ML-r2SCAN+U predicts that Li6Ni2O7 (R-3m) has a formation energy of -1.64 eV/atom.